Predictions of a model fitted to DFT for real and hypothetical materials (not simulated directly):

ScOs4Si2 (R32) / ML-r²SCAN / interband contribution to ε2 at 5 eV 11
La8NiIn3 (Pm) / ML-r²SCAN / interband contribution to ε2 at 5 eV 5.4
TaIrPtGa (C2/m) / ML-r²SCAN / interband contribution to ε2 at 5 eV 13
ScTa6Nb3Fe3B15 (I4/mmm) / ML-r²SCAN / interband contribution to ε2 at 5 eV 11
Sc6Si6GeRh5Se2 (Amm2) / ML-r²SCAN / interband contribution to ε2 at 5 eV 9
MnIrPdGa (R-3m) / ML-r²SCAN / interband contribution to ε2 at 5 eV 7.9
Sn4AgAu4 (I4/mmm) / ML-r²SCAN / interband contribution to ε2 at 5 eV 4.0
Ba2Ir5Cu5 (Pmmm) / ML-r²SCAN / interband contribution to ε2 at 5 eV 5.8
Ba2IrGe (R3m) / ML-r2SCAN+rVV10 / interband contribution to ε2 at 5 eV 3.8
Sr5MnIn6 (C2221) / ML-r²SCAN / interband contribution to ε2 at 5 eV 4.0
LaGaAg (P3m1) / ML-r²SCAN / interband contribution to ε2 at 5 eV 7.2
Sc5SnBi2Sb2 (R3m) / ML-r2SCAN+rVV10 / interband contribution to ε2 at 5 eV 8.1
MgInBPt3Rh2 (Pmm2) / ML-r²SCAN / interband contribution to ε2 at 5 eV 7.3
rhenium diboride (P63/mmc) / ML-r²SCAN / interband contribution to ε2 at 5 eV 13
Sr6Ta3Ni8Au (P4mm) / ML-r²SCAN / interband contribution to ε2 at 5 eV 5.3
Ni2SiPt (Pmmn) / ML-r²SCAN / interband contribution to ε2 at 5 eV 7.7
Mg3Au4Ge4 (C2/m) / ML-r²SCAN / interband contribution to ε2 at 5 eV 5.4
Er5Au2As (I4/mcm) / ML-r²SCAN / interband contribution to ε2 at 5 eV 7.1
YPdPtAg (Pmmm) / ML-r²SCAN / interband contribution to ε2 at 5 eV 7.2
Y8CuSn3Te3S4 (R-3m) / ML-r2SCAN+rVV10 / interband contribution to ε2 at 5 eV 7.5
BaCu8Cd4 (I4/mmm) / ML-r²SCAN / interband contribution to ε2 at 5 eV 4.1
Mg3Se (Im-3m) / ML-r²SCAN / interband contribution to ε2 at 5 eV 2.4
Nb3Mo3BiEu (R3) / ML-r²SCAN / interband contribution to ε2 at 5 eV 12
LiNbIn2Fe4Rh8 (P4/mmm) / ML-r²SCAN / interband contribution to ε2 at 5 eV 7.2